Machine-learning estimates, not calculations

Within ML-predicted r2SCAN+rVV10, the orthorhombic Pb$_{3}$O$_{4}$(110)/cubic BaF$_{2}$(110) interface is found to have a work of interfacial separation of 0.4 J/m^2.
Within ML-predicted r2SCAN+rVV10, the tetragonal CoPt(100)/monoclinic LuNbO$_{4}$(110) interface (remark: this method failed a lab check: work of separation) is found to have a work of interfacial separation of 1.1 J/m^2.
Fm-3m Co(100) on Pnma YCuS2(001) was studied in ML-predicted r2SCAN+rVV10 (remark: this method failed a lab check: work of separation), where its work of interfacial separation equals 1.6 J/m^2.
Within ML-predicted r2SCAN+rVV10, CuZn(110)/Ta$_{3}$N$_{5}$(110) (remark: this method failed its lab check) is found to have a work of separation (WoS) of 1.2 J/m^2.
Im-3m Li(100) on C2/m In2Ge2O7(111) was studied in ML-predicted r2SCAN+rVV10 (remark: this method failed a lab check: work of separation), where its work of interfacial separation equals 2.8 J/m^2.
the cubic Laves phase MgCu$_{2}$(110)/cubic InP(110) interface was studied in ML-predicted r2SCAN+rVV10 (remark: this method failed a lab check: work of separation), where its work of interfacial separation equals 2 J/m^2.
Within ML-predicted r2SCAN+rVV10, the orthorhombic BiTaO$_{4}$(100)/hexagonal ZnO(11$\bar{2}$0) interface is found to have a work of interfacial separation of 1.5 J/m^2.
the body-centered cubic Li(100)/cubic RuAl(110) interface was studied in ML-predicted r2SCAN+rVV10, where its work of interfacial separation equals 2.3 J/m^2.
Within ML-predicted r2SCAN+rVV10, the orthorhombic CoB(110)/cubic NbO(100) interface is found to have a work of interfacial separation of 4.6 J/m^2.
Within ML-predicted r2SCAN+rVV10, the cubic HoTl(111)/tetragonal InGaSb$_{2}$(100) [zincblende (110)] interface (remark: this method failed a lab check: work of separation) is found to have a work of interfacial separation of 1.7 J/m^2.
Within ML-predicted r2SCAN+rVV10, Bi(0001)/ReO$_{3}$(110) (remark: this method has passed no lab check, and failed one on pairs that react) is found to have a work of separation (WoS) of 0.4 J/m^2.
the cubic Ge(111)/cubic Mg$_{3}$NF$_{3}$(100) interface was studied in ML-predicted r2SCAN+rVV10, where its work of interfacial separation equals 0.8 J/m^2.
Within ML-predicted r2SCAN+rVV10, the cubic TiPtGe(110)/tetragonal Tb$_{2}$O$_{2}$Te(103) interface is found to have a work of interfacial separation of 1.7 J/m^2.
the cubic SrMg(111)/monoclinic HfTe$_{3}$(001) interface was studied in ML-predicted r2SCAN+rVV10, where its work of interfacial separation equals 1.3 J/m^2.
Within ML-predicted r2SCAN+rVV10, the cubic TmAu(110)/tetragonal NbRu(111) interface is found to have a work of interfacial separation of 3.4 J/m^2.
CuPd(110)/Li$_{3}$PO$_{4}$(010) was studied in ML-predicted r2SCAN+rVV10 (remark: this method failed a lab check: a work of adhesion's change between two substrates), where its work of separation (WoS) equals 0.8 J/m^2.
the hexagonal Nb$_{2}$GaC(0001)/tetragonal InPS$_{4}$(100) interface was studied in ML-predicted r2SCAN+rVV10 (remark: this method failed a lab check: work of separation), where its work of interfacial separation equals 3.1 J/m^2.
Within ML-predicted r2SCAN+rVV10, the cubic Pd$_{16}$S$_{7}$(110)/cubic YSb(100) interface is found to have a work of interfacial separation of 2 J/m^2.
the hexagonal SrAg$_{5}$(10$\bar{1}$0)/chalcopyrite MgGeP$_{2}$(001) interface was studied in ML-predicted r2SCAN+rVV10 (remark: this method failed a lab check: work of separation), where its work of interfacial separation equals 1.7 J/m^2.
P-3m1 La2O3(0001) on Pmn21 Cu2CdSiSe4(010) was studied in ML-predicted r2SCAN+rVV10, where its work of interfacial separation equals 0.7 J/m^2.
the H-phase Ti$_{2}$AlN(0001)/monoclinic TaSe$_{3}$(10$\bar{1}$) interface was studied in ML-predicted r2SCAN+rVV10, where its work of interfacial separation equals 2.6 J/m^2.
Within ML-predicted r2SCAN+rVV10, C2/m AlNbO4(110) on F-43m ZnS(110) is found to have a work of interfacial separation of 0.7 J/m^2.
the cubic HfN(100)/body-centered cubic Li(110) interface was studied in ML-predicted r2SCAN+rVV10, where its work of interfacial separation equals 1.5 J/m^2.
Within ML-predicted r2SCAN+rVV10, the cubic PtAl(110)/α-CaF$_{2}$(110) interface (remark: this method failed a lab check: work of separation) is found to have a work of interfacial separation of 1.1 J/m^2.